CuAlS2(110)/GaP(110) heterojunction / ML-r2SCAN+rVV10 with HSE06 band edges / valence band offset ΔE_v (positive if lower in GaP) -0.54 eV